ML-r2SCAN+rVV10 gives single-layer PdS2/RhTe2 a W_ad (unrelaxed) of 0.32 J/m2. ML-r2SCAN+rVV10 with HSE06 band edges predicts that Fm-3m Cu(111) on Pmc21 AlGaN2(010) [wurtzite (10-10)] (remark: this method failed a lab check) has a barrier height Φ_Bn of 2.21 eV. ML-hybrid DFT (HSE06) predicts that Ga2Ti4O9 in C2/c has a predicted electronic band gap of 1.64 eV. ML-DFT (r2SCAN) gives the Cs3Lu3HfO8(0001) surface in P63/m a surface energy γ of 0.38 J/m2. ML-DFT (r2SCAN) gives Pt3Mo on amorphous HfO2 with 2 O/nm² between them (remark: a learned potential made the glass) a W_sep (unrelaxed) of 2.57 J/m2. ML-HSE06+D3 predicts that HgBeTe2 in I-42d has a predicted electronic band gap of 1.91 eV. ML-r2SCAN with HSE06's shift gives a-GaBiAlOxNy (Ga:Bi:Al = 45:35:20, O:N = 60:40) (remark: a learned potential made the glass; this method failed a lab check) a predicted optical band gap (Tauc) of 2.76 eV. ML-DFT (r2SCAN) gives a stack with a mixed oxide of samarium (50%) and tungsten (50%) between amorphous SiO2 and amorphous HfO2 (remark: a learned potential made the glass; this method failed a lab check; the HfO2 is largely crystalline) a ΔV_th of -0.297 V.